Predictions of a model fitted to DFT (not first-principles results):

ML-r2SCAN+U gives NaAlFe9O15 (P1) an estimated electronic band gap of 0.61 eV.